A fitted model's guesses for materials that may not exist (not calculations):

formula & theory & remark & work of adhesion (at most twice the metal's surface energy) [J/m²] \\
\hline
W (110)/MoB$_{2}$ (10$\bar{1}$4) stack & ML-r²SCAN+rVV10 & this method failed a lab check & 4.83 \\
Au (111)/Ti-terminated Ti$_{2}$GaC (0001) stack & ML-r²SCAN+rVV10 & this method failed a lab check & 2.45 \\
Ni (001)/NbSi$_{2}$ (0001) stack & ML-r²SCAN+rVV10 & this method failed a lab check & 5.0 \\
Sr (111)/MgO (110) stack & ML-r²SCAN+rVV10 & this method failed a lab check & 0.93 \\
Mg (0001)/RuB$_{2}$ (210) stack & ML-r²SCAN+rVV10 & this method failed a lab check & 1.34 \\
Mo (110)/corundum-structured In$_{2}$O$_{3}$ (01$\bar{1}$2) stack & ML-r²SCAN+rVV10 & this method failed a lab check & 2.99 \\
Cu (001)/IrSi (011) stack & ML-r²SCAN+rVV10 & this method failed a lab check & 3.18 \\
RuAl(110) on TaB(111) (CrB structure) & ML-r²SCAN+rVV10 & this method failed a lab check & 4.64 \\
Ca(111) on Al2O3(01−12) (corundum structure) & ML-r²SCAN+rVV10 & this method failed a lab check & 1.13 \\
Al(001) on Mo-ended Mo3Si(110) (A15 structure) & ML-r²SCAN+rVV10 & this method failed a lab check & 2.37 \\
In(101) on V-ended SrVO3(001) (cubic perovskite structure) & ML-r²SCAN+rVV10 & this method failed a lab check & 0.83 \\
Ir (111)/NiGe (111) stack & ML-r²SCAN+rVV10 & this method failed a lab check & 3.50 \\